Surrogate-model predictions

formula & theory & remark & result \\
\hline
γ′-Cu3Al(021) on hexagonal Mg(10-10) & estimated r²SCAN+rVV10 & - & interface separation energy 2 J/m2 \\
Pmmn CuTe(001) on R-3m Ti5Al2C3(0001) & estimated r²SCAN+rVV10 & - & interface separation energy 2.4 J/m2 \\
hexagonal Cr2AlC(10-10) on CsCl-type TbZn(100) & estimated r²SCAN+rVV10 & - & interface separation energy 2.9 J/m2 \\
tetragonal HfO2(001) on orthorhombic Rb2Se3(010) & estimated r²SCAN+rVV10 & - & interface separation energy 0.5 J/m2 \\
rock-salt ThSe(100) on hexagonal NbAu2(10-11) & estimated r²SCAN+rVV10 & - & interface separation energy 2.3 J/m2 \\
CuZn(110) on TiSi2(111) (C54 structure) & estimated r²SCAN+rVV10 & this method has passed no lab check, and failed one on pairs that react & work of interfacial separation per unit area 2.3 J/m2 \\
orthorhombic CsS(011) on rhombohedral RbIO3(11-20) & estimated r²SCAN+rVV10 & - & interface separation energy 0.3 J/m2 \\
fcc Ag(110) on orthorhombic HfSi(001) & estimated r²SCAN+rVV10 & - & interface separation energy 2.3 J/m2 \\
interface between Na(110) and rutile-type SiO2(110) & estimated r²SCAN+rVV10 & this method failed a lab check: a work of adhesion's change between two substrates & work of interfacial separation per unit area 1 J/m2 \\
perovskite LaLuO3(100) on cubic CsAu(110) & estimated r²SCAN+rVV10 & - & interface separation energy 0.8 J/m2 \\
orthorhombic YSi(001) on cubic ZrOS(110) & estimated r²SCAN+rVV10 & this method failed a lab check: work of separation & interface separation energy 1.3 J/m2 \\
cubic MgPd(111) on cubic HoTl(100) & estimated r²SCAN+rVV10 & - & interface separation energy 3.1 J/m2 \\
interface between Be(0001) and baddeleyite-type HfO2(001) & estimated r²SCAN+rVV10 & this method failed a lab check: a work of adhesion's change between two substrates & work of interfacial separation per unit area 1.3 J/m2 \\
cubic YH2(111) on monoclinic Pt6Si5(001) & estimated r²SCAN+rVV10 & - & interface separation energy 2.9 J/m2 \\
cubic Ba3SnO(100) on antifluorite Rh2P(110) & estimated r²SCAN+rVV10 & - & interface separation energy 2 J/m2 \\
tetragonal TaTe4(110) on cubic K2PdCl6(110) & estimated r²SCAN+rVV10 & this method failed a lab check: work of separation & interface separation energy 0.4 J/m2 \\
cubic LaPb3(111) on WC-type MoP(0001) & estimated r²SCAN+rVV10 & - & interface separation energy 2.8 J/m2 \\
L21 Co2FeAl(111) on hexagonal Zr3Al3C5(0001) & estimated r²SCAN+rVV10 & - & interface separation energy 3.2 J/m2 \\
triclinic HfZrO4(001) [baddeleyite (001)] on rhombohedral InF3(10-14) & estimated r²SCAN+rVV10 & - & interface separation energy 1.9 J/m2 \\
rhombohedral NdAlO3(0001) on grossite CaAl4O7(100) & estimated r²SCAN+rVV10 & - & interface separation energy 2.1 J/m2 \\
Fd-3m Bi2Ir2O7(110) on Ama2 Sr2GeSe4(010) & estimated r²SCAN+rVV10 & this method failed a lab check: work of separation & interface separation energy 1.2 J/m2 \\
cubic SrTl(110) on cubic Fe(110) & estimated r²SCAN+rVV10 & - & interface separation energy 2.4 J/m2 \\
hexagonal Hf5Si3(10-10) on orthorhombic CoGe2(201) & estimated r²SCAN+rVV10 & - & interface separation energy 3.7 J/m2 \\
R-3m KLaO2(0001) on Fm-3m SrF2(111) & estimated r²SCAN+rVV10 & - & interface separation energy 0.2 J/m2 \\
cubic SrMg(110) on TaN(11-20) (P-6m2) & estimated r²SCAN+rVV10 & - & interface separation energy 2.3 J/m2 \\
hexagonal Hf(0001) on tetragonal AgInSe2(103) & estimated r²SCAN+rVV10 & this method failed a lab check: work of separation & interface separation energy 2.7 J/m2 \\
I4/mmm HfH2(112) on P-3m1 ZrTe2(0001) & estimated r²SCAN+rVV10 & - & interface separation energy 1.1 J/m2 \\
orthorhombic Pd3B(001) on D022 NbGa3(001) & estimated r²SCAN+rVV10 & - & interface separation energy 3 J/m2 \\
B2 HoMg(100) on hexagonal Nb2AlC(0001) & estimated r²SCAN+rVV10 & - & interface separation energy 3.2 J/m2 \\
orthorhombic Ni2Ge(100) on D022 NbGa3(112) & estimated r²SCAN+rVV10 & - & interface separation energy 2.8 J/m2 \\
hexagonal Ru(0001) on tetragonal ZnSiAs2(110) & estimated r²SCAN+rVV10 & this method failed a lab check: work of separation & interface separation energy 2.7 J/m2 \\
P6/mmm ZrB2(11-20) on Pm-3m PdCu3(100) & estimated r²SCAN+rVV10 & - & interface separation energy 4.1 J/m2 \\